Estimates, from a fitted model

For each compound: ML-estimated E_g^dir [electronvolts]; ML-estimated formation energy [eV/atom]; ML-estimated melting temperature [K]; ML-estimated shear modulus [gigapascals]; ML-estimated bulk modulus B [GPa]
Ba2TmSbO6 is 5.49 -3.07 2483 90 150
Cs4HgI6 is 3.26 -1.41 730 4.7 10
NbSN is 1.63 -1.06 1812 79 150
Er4Ge3S12 is 2.86 -1.45 1441 26 53
Ca3MgP2O9 is 7.47 -3.25 1798 53 100
TmBaCuS3 is 2.53 -1.95 1615 33 59
CsYSnS4 is 3.07 -1.48 1298 14 26
VNO is 1.92 -1.54 1419 62 120
IrF4 is 1.41 -1.48 594 16 32
HNdO2 is 5.43 -2.81 1533 40 90
ZnAl0.7Ga1.3O4 is 5.54 -2.50 2024 90 200
Be2Tl4Bi3Se3F11 is 3.58 -1.97 825 14 31
Al0.19Ga1.81O3 is 5.28 -2.37 1870 80 190
ordered Li0.5Rb1.5TaSe6 is 1.87 -0.87 940 9 18
NdMoN3 is 1.99 -1.00 1802 77 170
ErScO3 is 6.33 -3.94 2398 90 180